Machine-learning estimates, not calculations

{"formula": "hexagonal GaN", "case": "P_N substitution next to a Cl interstitial", "xc": "ML-HSE06", "binding energy, neutral complex from neutral partners [eV]": 0.26}
{"formula": "zinc-blende ZnTe", "case": "first-neighbour pair formed by the Re-on-Zn substitution and one Ga atom in place of a host Zn atom", "xc": "ML-estimated HSE06", "charge-neutral pair binding energy [eV]": 0.9}
{"formula": "rutile SnO2", "case": "complex of a C atom occupying an O site and Cd at a Sn site", "xc": "estimated HSE06", "binding energy for E_F pinned at mid-gap [eV]": 4.62}
{"formula": "α-Al2O3", "case": "nearest-neighbor pair of a Be interstitial and Ge in place of one Al atom", "xc": "ML-estimated HSE06", "neutral binding energy [eV]": 2.16}
{"formula": "wurtzite AlN", "case": "lithium atom at an interstitial site beside substitutional indium on the aluminum sublattice", "xc": "ML-HSE06", "charge-conserving binding energy for In_Al(0) + Li_i(-1) → In_Al–Li_i(-1) [eV]": 0.81}
{"formula": "tetragonal GeO2", "case": "nearest-neighbor pair of a tellurium atom occupying an oxygen site and a Sb_Ge substitution", "xc": "estimated HSE06", "binding energy (positive if they attract) (Sb_Ge(+1) + Te_O(+1) → Sb_Ge–Te_O(+2)) [eV]": -0.4}
{"formula": "3C-SiC", "case": "Bi on C's site next to S on C's site", "xc": "ML-estimated HSE06", "binding energy for all-neutral constituents [eV]": 0.15}
{"formula": "rhombohedral perovskite LaAlO3", "case": "complex of a Be atom occupying an Al site and substitutional Mn on the Al sublattice", "xc": "surrogate HSE06", "binding energy (positive if they attract) (between neutral defects) [eV]": 1.43}
{"formula": "monoclinic ZrO2", "case": "Se on O's site next to interstitial Mn", "xc": "ML-estimated HSE06", "neutral-state association energy [eV]": 0.28}
{"formula": "monoclinic Ga2O3", "case": "Mo at a site normally held by Ga and substitutional Zr on the Ga site on neighbouring sites", "xc": "ML-estimated HSE06", "binding energy for E_F pinned at the conduction band's bottom [eV]": 0.08}
{"formula": "InGaZnO4", "sg": "P2/m", "case": "Hf on Zn's site next to interstitial K, an ordered alloy", "xc": "ML-HSE06", "pair binding energy at total charge +3 [eV]": -0.59}
{"formula": "diamond cubic Si", "case": "complex of a Ge_Si substitution and an extra, interstitial Be atom", "xc": "ML-HSE06", "binding energy (attraction positive) for Ge_Si(0) + Be_i(0) → Ge_Si–Be_i(0) [eV]": 0.09}